Q: What does ML-r2SCAN with HSE06 band edges give for S-site O in tetragonal Li8N2S [I41md, #109] (remark: further charges may be stable)?
A: The (+1/0) CTL above the VBM is 0.34 eV.

Q: What does ML-r2SCAN+rVV10 with HSE06 band edges give for Mg-site Li in tetragonal Mg2TeSe [I-42d, #122] (remark: further charges may be stable)?
A: The (+1/0) CTL above the VBM is 0.45 eV.

Task: estimate the ML-hybrid DFT (HSE06) result for S on the Cu site in tetragonal LiCuIn2S4 [I-4, #82] (remark: further charges may be stable).
Answer: (+1/0) CTL above the VBM 0.58 eV

Task: estimate the ML-r2SCAN with HSE06 band edges result for Sc on Ba's site in Ba3Ca3Zn6P8 [P21/c] (remark: further charges may be stable).
Answer: (+1/0) CTL above the VBM 0.98 eV

Task: estimate the ML-hybrid DFT (HSE06) result for a P self-interstitial in monoclinic CuAl2Sn2P5 [C2, #5] (remark: further charges may be stable).
Answer: (+1/0) CTL above the VBM 0.62 eV

Task: estimate the ML-DD-RSH-CAM result for Bi on Ag's site in AgBiS2 [R-3m] (remark: further charges may be stable).
Answer: (+1/0) CTL above the VBM 1.06 eV

Task: estimate the ML-DD-RSH-CAM result for a vacancy on the N sublattice in monoclinic C6H4N4O3Sr [P21/c, #14] (remark: further charges may be stable).
Answer: (+1/0) CTL above the VBM 4.37 eV

Q: What does ML-r2SCAN with HSE06 band edges give for interstitial O in RbRa2IO6 [P-1] (remark: further charges may be stable)?
A: The (+1/0) CTL above the VBM is 1.16 eV.

Task: estimate the ML-hybrid DFT (HSE06) result for a vacancy on the O sublattice in triclinic Y3Zn3GeAuO10 [P-1, #2] (remark: further charges may be stable).
Answer: (+1/0) CTL above the VBM 1.32 eV

Task: estimate the ML-r2SCAN with HSE06 band edges result for an O self-interstitial in trigonal barium magnesium carbonate [P321, #150] (remark: further charges may be stable).
Answer: (+1/0) CTL above the VBM 0.59 eV

Task: estimate the ML-hybrid DFT (HSE06) result for Ac-site Zr in orthorhombic Ac2MgSiN4 [Pnma, #62] (remark: further charges may be stable).
Answer: (+1/0) CTL above the VBM 2.38 eV

Task: estimate the ML-r2SCAN+rVV10 with HSE06 band edges result for a Te self-interstitial in monoclinic Cs3RbTh2Te6 [P21/c, #14] (remark: further charges may be stable).
Answer: (+1/0) CTL above the VBM 0.39 eV